Surrogate-model predictions

ML-predicted HSE06 predicts that Ti replacing an Al atom paired with a H_i interstitial in θ-Al2O3 (remark: shallow levels aren't counted) has a ε(+1/0) above the valence band maximum of 3.24 eV.
ML-predicted HSE06 hybrid DFT gives vanadium at an interstitial site next to Si on the Hf site in baddeleyite-type HfO$_{2}$ a pairing energy for Si$_{\mathrm{Hf}}^{×}$ + vanadium$_{\mathrm{i}}^{•••}$ → (Si$_{\mathrm{Hf}}$–vanadium$_{\mathrm{i}}$)$^{•••}$ (> 0 is attractive) of 1.49 eV.
ML-estimated HSE06 predicts that the Ca_Ga-Mo_Ga pair in beta-Ga2O3 (C2/m) has a binding energy in the neutral charge state of 2.9 eV.
estimated HSE06 gives chlorine at a nitrogen site next to a sulfur atom occupying a nitrogen site in wurtzite GaN (P63mc) a complex binding energy with E_F at the valence band's top of -0.86 eV.
estimated HSE06 predicts that interstitial H immediately neighbouring Li substituting for Si in α-quartz SiO2 (P3221) (remark: shallow levels aren't counted) has a transition level above valence band (+1/0) of 1.25 eV.
ML-HSE06 gives a nearest-neighbor pair of tantalum in place of one silicon atom and a boron atom occupying a silicon site in β-Si3N4 a binding energy of the neutral pair of 3.92 eV.
estimated r2SCAN predicts that Hf on Si moving with a neighbouring V_Si in the +1 charge state in SiC (4H) has an activation energy for migration of 5.56 eV.
surrogate HSE06 predicts that silver at a substitutional site neighboring a vanadium interstitial defect in diamond cubic Si has a complex binding energy for (Ag_Si–vanadiumᵢ)⁺ from Ag_Si⁰ + vanadiumᵢ⁺ (positive means attraction) of 1.37 eV.
ML-predicted HSE06 gives Se at an O site paired with Zn on the Hf site in Hf0.5Zr0.5O2 in hafnia's polar orthorhombic form, with Hf and Zr in alternate (001) planes a complex binding energy, Se_O(-2) + Zn_Hf(-2) → Se_O–Zn_Hf(-4) of 0.94 eV.
ML-HSE06 predicts that the nearest-neighbour configuration of one Se atom in an interstitial position and the Si_Zn substitutional defect in zinc-blende ZnSe has a complex binding energy with E_F at the conduction band's bottom of 1.13 eV.
surrogate HSE06 predicts that interstitial Sn atoms carrying total charge 0 in MgO (Fm-3m) (rock-salt) has a diffusion barrier of 0.64 eV.
ML-predicted r2SCAN predicts that diffusing Cu interstitials with charge +2 in germanium has a migration barrier of 0.19 eV.
surrogate HSE06 predicts that Be replacing a B atom paired with Sb at a B site in c-BN (remark: shallow levels aren't counted) has a ε(+1/0) − E_V of 4.45 eV.
ML-estimated HSE06 predicts that the Li_Ga substitutional defect and a single Mn atom replacing Ga side by side in zinc-blende GaP has a complex binding energy with E_F at mid-gap of -0.35 eV.